# Values estimated by a neural network for real and hypothetical materials (not first-principles results)

Task: estimate the ML-r2SCAN+U+rVV10 result for FrCoF4 (I4/mcm).
Answer: E(lowest non-FM order) − E(FM) -76 meV per magnetic atom

Task: estimate the ML-DFT (r2SCAN) result for Sr4CuAg3 intermetallic (No. 115).
Answer: density of states at the Fermi level with spin-orbit coupling 0.7 per eV per atom

Q: What does ML-r2SCAN+rVV10 give for the calcium yttrium bismuth phosphide Ca2Y11Bi8P (No. 166)?
A: The E_form (SOC) is -1.1 eV per atom.

Q: What does ML-DFT (r2SCAN) give for the niobium copper phosphide NbCuP2 (No. 62)?
A: The root-mean-square Fermi velocity is 4.4 ×10⁵ m/s.

Q: What does ML-r2SCAN shifted to the HSE06 gap with spin–orbit coupling give for Pa4CaSrK4O14 (No. 2)?
A: The energy at which direct absorption first reaches 10 per micrometre is 5.6 eV.

Q: What does ML-r2SCAN+rVV10 give for VMn2Te3Se3 (No. 166)?
A: The transverse acoustic velocity is 1.6 km s⁻¹.

Q: What does ML-r2SCAN+rVV10 and r2SCAN give for TeOH2 (No. 4)?
A: The total infrared absorption intensity is 5068 km/mol.

Q: What does ML-DFT (r2SCAN) give for La2MgAu4Ga3 intermetallic (No. 115)?
A: The C66 is 21 GPa.

Q: What does ML-DFT (r2SCAN) give for Ti2Hf2SrRaSi2O14 (No. 15)?
A: The universal anisotropy index A^U is 0.5.

Q: What does ML-r2SCAN with spin–orbit coupling give for C2H6SeSBr4 (P-1)?
A: The magnitude of the conduction-band spin splitting is 0 meV.

Task: estimate the ML-DFT (r2SCAN) result for Sc4C2Au (Cmcm).
Answer: longitudinal speed of sound 5.8 km s⁻¹

Task: estimate the ML-DFT (r2SCAN) result for In2Ga4Si3Ir4 (R-3).
Answer: bulk/shear modulus ratio 2.8

Q: What does ML-r2SCAN+rVV10 give for NaP2F2 (No. 12)?
A: The estimated direct band gap is 2.0 eV.

Task: estimate the ML-DFT (r2SCAN) result for the gadolinium yttrium oxide Gd3Y13O24 (No. 5).
Answer: C13 101 GPa

Task: estimate the ML-DFT (r2SCAN) result for the yttrium platinum boride YPt4B4 (No. 137).
Answer: transverse acoustic velocity 2.1 km s⁻¹

Task: estimate the ML-DFT (r2SCAN) result for the sodium lithium platinum oxide Na4Li2Pt3O6 (No. 13).
Answer: estimated rate of change of the minimum vertical gap with the natural logarithm of volume -1.5 eV